Calculated results with some random noise added

approximate HSE06 run on bixbyite In2O3, complex of Ga on the In site and a N atom occupying an O site (remark: the host may rearrange around Ga_In–N_O(+4)) finished: E(+4/+3) − E_VBM = 1.02 eV